At the ML-r²SCAN+rVV10 level, two-layer Ga₂PTe₂ (remark: this method failed a lab check) shows a work of separation W_sep of 0.276 J/m². At the ML-r²SCAN+rVV10 level, two-layer LiClO₂ (remark: this method failed a lab check) shows a work of separation W_sep of 0.285 J/m². According to ML-r²SCAN+rVV10, two-layer CrSe₂O₅(OH) (remark: this method failed a lab check) has a work of separation W_sep of 0.410 J/m². At the ML-r²SCAN+rVV10 level, two-layer PdTeS₃ (remark: this method failed a lab check) shows a work of separation W_sep of 0.408 J/m². At the ML-r²SCAN+rVV10 level, two-layer MnPS₄ (remark: this method failed a lab check) shows a work of separation W_sep of 0.256 J/m². According to ML-r²SCAN+rVV10, two-layer AlAsS₃ (remark: this method failed a lab check) has a work of separation W_sep of 0.255 J/m². At the ML-r²SCAN+rVV10 level, two-layer HfSiTe₄ (remark: this method failed a lab check) shows a work of separation W_sep of 0.336 J/m². According to ML-r²SCAN+rVV10, two-layer InSrI (remark: this method failed a lab check) has a work of separation W_sep of 0.235 J/m². According to ML-r²SCAN+rVV10, BL La₂GeCl₂ (SG #166) (remark: this method failed a lab check) has a work of separation W_sep of 0.227 J/m². According to ML-r²SCAN+rVV10, two-layer PbBi₂Se₄ (remark: this method failed a lab check) has a work of separation W_sep of 0.294 J/m². At the ML-r²SCAN+rVV10 level, two-layer TcCl₃ (remark: this method failed a lab check) shows a work of separation W_sep of 0.226 J/m². According to ML-r²SCAN+rVV10, two-layer GaTe (remark: this method failed a lab check) has a work of separation W_sep of 0.232 J/m².